Estimates for ideal, clean interfaces

* CoPt(100)/Ru5Si3(110): ML-r2SCAN+rVV10 work of interfacial separation 4.28 J/m2